Estimated by a model fitted to DFT

| Formula | Space group | Case | Theory | Result |
|---|---|---|---|---|
| monoclinic HfO2 | P2_1/c | beryllium–sodium defect pair (Be_i–Na_i) | ML-predicted HSE06 | complex binding energy for (Be_i–Na_i)[3+] from Be_i[2+] + Na_i[+] (positive = bound) -0.26 eV |
| 3C-SiC | - | indium interstitial migration, charge state +1 | ML-HSE06 | migration barrier 2.4 eV |